Task: estimate the ML-r²SCAN result for amorphous indium hafnium zinc oxide (In0.68Hf0.2Zn0.12O1.54) (remark: a learned potential made the glass).
Answer: static relative permittivity 17.0

Task: estimate the ML-r²SCAN result for amorphous As55Ge13Se32 (remark: a learned potential made the glass).
Answer: static relative permittivity 12.6

Q: What does ML-r²SCAN give for amorphous Ag62Mg38 oxynitride with 74% N (remark: a learned potential made the glass)?
A: The static relative permittivity is 16.5.

Q: What does ML-r²SCAN give for a-Te-P-Se (35 at.% P and 17 at.% Se, balance Te) (remark: a learned potential made the glass)?
A: The static relative permittivity is 22.3.

Task: estimate the ML-r²SCAN result for amorphous Zr40Mg35Se25 oxide (remark: a learned potential made the glass).
Answer: static relative permittivity 15.1

Q: What does ML-r²SCAN give for amorphous Bi51Ta45S4 oxide (remark: a learned potential made the glass)?
A: The static relative permittivity is 25.0.

Q: What does ML-r²SCAN give for a-La-Ti-Si-O (cation ratio La:Ti:Si = 76:13:11) (remark: a learned potential made the glass)?
A: The static relative permittivity is 23.3.

Task: estimate the ML-r²SCAN result for amorphous Te71Al29 oxide (remark: a learned potential made the glass).
Answer: static relative permittivity 15.1

Task: estimate the ML-r²SCAN result for a-W-Se-Ge (36 at.% Se and 13 at.% Ge, balance W) (remark: a learned potential made the glass).
Answer: static relative permittivity 16.6

Task: estimate the ML-r²SCAN result for amorphous titanium tin tungsten oxide (Ti0.63Sn0.31W0.06O2.06) (remark: a learned potential made the glass).
Answer: static relative permittivity 22.2

Task: estimate the ML-r²SCAN result for amorphous silicon lithium hafnium oxide (Si0.45Li0.38Hf0.17O1.43) (remark: a learned potential made the glass).
Answer: static relative permittivity 7.8

Task: estimate the ML-r²SCAN result for amorphous Ge31Ga11Te58 (remark: a learned potential made the glass).
Answer: static relative permittivity 24.2